Q: What does ML-r2SCAN meta-GGA give for a neutral Al vacancy in AlMnGe in P-62m (Al-rich)?
A: The variation of the total magnetic moment is 0.1 μ_B.

Q: What does ML-r2SCAN meta-GGA give for the neutral V_Ca defect in tetragonal CaZn2O4 in I41/a (Ca-rich conditions)?
A: The variation of the total magnetic moment is 1.5 μ_B.

Task: estimate the ML-r2SCAN meta-GGA result for the neutral V_Ba defect in tetragonal Ba2Bi2Ti2OF2 in I4/mmm (Ba-rich conditions).
Answer: variation of the total magnetic moment 0.0 μ_B

Q: What does ML-r2SCAN meta-GGA give for the neutral V_Pt defect in tetragonal RhIr2Pt in P4mm (Pt-rich conditions)?
A: The variation of the total magnetic moment is 0.0 μ_B.

Task: estimate the ML-r2SCAN meta-GGA result for a neutral Ta vacancy in Sr4Ta2O9 in P63/m (Ta-rich).
Answer: variation of the total magnetic moment 1.0 μ_B

Task: estimate the ML-r2SCAN meta-GGA result for the neutral V_Th defect in monoclinic Ba2Th3O8 in P21 (Th-rich conditions).
Answer: variation of the total magnetic moment 0.7 μ_B

Task: estimate the ML-r2SCAN meta-GGA result for a neutral Rh vacancy in Y5Si5Rh3Au2 in P21/c (Rh-rich).
Answer: variation of the total magnetic moment 0.0 μ_B

Task: estimate the ML-r2SCAN meta-GGA result for the neutral V_Pt defect in orthorhombic Ca2EuZnAgGe2Pt in Immm (Pt-rich conditions).
Answer: variation of the total magnetic moment 0.0 μ_B

Q: What does ML-r2SCAN meta-GGA give for the neutral V_Ba defect in tetragonal SrCa2BaB in P4/mmm (Ba-rich conditions)?
A: The variation of the total magnetic moment is 0.0 μ_B.

Q: What does ML-r2SCAN meta-GGA give for the neutral V_Pd defect in hexagonal MgPdCd in P63/mmc (Pd-rich conditions)?
A: The variation of the total magnetic moment is 0.0 μ_B.

Q: What does ML-r2SCAN meta-GGA give for a neutral Hf vacancy in Hf2GeSi in P21/m (Hf-rich)?
A: The variation of the total magnetic moment is 0.0 μ_B.

Q: What does ML-r2SCAN meta-GGA give for the neutral V_P defect in beta-berlinite (AlPO4) (P-rich conditions)?
A: The variation of the total magnetic moment is 1.0 μ_B.

Task: estimate the ML-r2SCAN meta-GGA result for a neutral La vacancy in La2B6C9 in R3 (La-rich).
Answer: variation of the total magnetic moment 0.0 μ_B

Task: estimate the ML-r2SCAN meta-GGA result for the neutral V_N defect in monoclinic Sr2PdZnN in P21/m (N-rich conditions).
Answer: variation of the total magnetic moment 0.0 μ_B

Q: What does ML-r2SCAN meta-GGA give for a neutral O vacancy in Ti8ON3 in Immm (O-rich)?
A: The variation of the total magnetic moment is 0.0 μ_B.

Q: What does ML-r2SCAN meta-GGA give for the neutral V_O defect in orthorhombic MgTa2O6 in Pbcn (O-rich conditions)?
A: The variation of the total magnetic moment is 0.0 μ_B.

Task: estimate the ML-r2SCAN meta-GGA result for a neutral Gd vacancy in Gd6Be2WO14 in P-1 (Gd-rich).
Answer: variation of the total magnetic moment 4.7 μ_B

Task: estimate the ML-r2SCAN meta-GGA result for the neutral V_Rh defect in cubic RhCo in Pm-3m (Rh-rich conditions).
Answer: variation of the total magnetic moment -0.7 μ_B

Q: What does ML-r2SCAN meta-GGA give for the neutral V_Ru defect in orthorhombic RuNi2 in Fddd (Ru-rich conditions)?
A: The variation of the total magnetic moment is 0.2 μ_B.

Q: What does ML-r2SCAN meta-GGA give for the neutral V_F defect in rhombohedral ZnIrF6 in R-3 (F-rich conditions)?
A: The variation of the total magnetic moment is -0.1 μ_B.

Task: estimate the ML-r2SCAN meta-GGA result for the neutral V_Sc defect in monoclinic Sc4Al2O9 in P21/c (Sc-rich conditions).
Answer: variation of the total magnetic moment 1.1 μ_B

Q: What does ML-r2SCAN meta-GGA give for a neutral Te vacancy in Ca4Ga6O12Te in I-43m (Te-rich)?
A: The variation of the total magnetic moment is 0.0 μ_B.

Q: What does ML-r2SCAN meta-GGA give for the neutral V_P defect in tetragonal Fe5Si2P in I4/mcm (P-rich conditions)?
A: The variation of the total magnetic moment is 1.1 μ_B.

Task: estimate the ML-r2SCAN meta-GGA result for the neutral V_Ga defect in cubic GaAl3P4 in P-43m (Ga-rich conditions).
Answer: variation of the total magnetic moment 3.3 μ_B

Task: estimate the ML-r2SCAN meta-GGA result for a neutral Si vacancy in Y8SiSe3S3 in R-3m (Si-rich).
Answer: variation of the total magnetic moment 0.0 μ_B

Q: What does ML-r2SCAN+rVV10 give for the neutral V_Te defect in tetragonal Cu2ZnSiTe4 in I-42m (Te-rich conditions)?
A: The variation of the total magnetic moment is 0.0 μ_B.

Q: What does ML-r2SCAN meta-GGA give for the neutral V_Si defect in rhombohedral Y8Si3PS4 in R-3m (Si-rich conditions)?
A: The variation of the total magnetic moment is 0.0 μ_B.

Task: estimate the ML-r2SCAN meta-GGA result for the neutral V_Sn defect in cubic Sn in Fd-3m (Sn-rich conditions).
Answer: variation of the total magnetic moment 0.0 μ_B

Task: estimate the ML-r2SCAN meta-GGA result for the neutral V_Te defect in hexagonal MnTa3Te6 in P6322 (Te-rich conditions).
Answer: variation of the total magnetic moment -0.1 μ_B

Task: estimate the ML-r2SCAN meta-GGA result for the neutral V_F defect in monoclinic SrZrF6 in P21/c (F-rich conditions).
Answer: variation of the total magnetic moment 1.0 μ_B

Task: estimate the ML-r2SCAN meta-GGA result for the neutral V_Ag defect in monoclinic AgAl2O2(AsO4) in C2/c (Ag-rich conditions).
Answer: variation of the total magnetic moment 1.1 μ_B

Task: estimate the ML-r2SCAN meta-GGA result for a neutral H vacancy in RbMgH3 in Pnma (H-rich).
Answer: variation of the total magnetic moment 1.0 μ_B